formula & symmetry & functional & plasma frequency [eV] \\
\hline
NaFe2O5 & Cmcm & ML-r²SCAN & 1.5 \\
Np$_{4}$Rh$_{3}$Ir$_{2}$ & C2/m & ML-r²SCAN & 2.0 \\
V$_{35}$In$_{5}$B$_{21}$C$_{3}$ & P$\bar{4}$3m & ML-r²SCAN & 1.9 \\
BaAgAuZn$_{2}$ & Imm2 & ML-r²SCAN & 4.9 \\